Machine-learning estimates, not calculations

| Crystal | Space group | System | Method | Result |
|---|---|---|---|---|
| θ-Al2O3 | - | nearest-neighbour configuration of the Al interstitial and the Fe-on-Al substitution | ML-HSE06 | reaction energy gain for Fe_Al(-1) + Al_i(+2) → Fe_Al–Al_i(+1) 3.05 eV |
| rutile (TiO2) | - | Be_Ti-Be_Ti pair | ML-predicted HSE06 | charge-neutral pair binding energy 1.03 eV |
| monoclinic HfO2 | P21/c | Na on Hf's site next to W on Hf's site | ML-estimated HSE06 | defect-pair binding energy for Na_Hf(0) + W_Hf(+2) → Na_Hf–W_Hf(+2) 0.31 eV |
| alpha-quartz SiO2 | - | first-neighbour pair formed by a single P atom replacing Si and an extra H atom between lattice sites | ML-HSE06 | charge-neutral pair binding energy 4.17 eV |
| wurtzite GaN | P63mc | Al on Ga's site next to interstitial Fe | ML-HSE06 | energy gain upon Al_Ga(0) + Fe_i(+1) → Al_Ga–Fe_i(+1) 0 eV |
| 4H-SiC | - | substitutional N on the Si site with one Ti atom in place of a host Si atom as its nearest neighbour | estimated HSE06 | energy released by the reaction N_Si(-1) + Ti_Si(0) → N_Si–Ti_Si(-1) 0.68 eV |
| silicon | - | nearest-neighbour pair of one F atom in an interstitial position and Se substituting for Si | ML-HSE06 | energy gain upon Se_Si(+1) + F_i(-1) → Se_Si–F_i(0) 1.09 eV |
| HfZrO4 | Pc | complex of P substituting for Hf and a H interstitial, an ordered alloy | ML-HSE06 | E_B (neutral) 3.48 eV |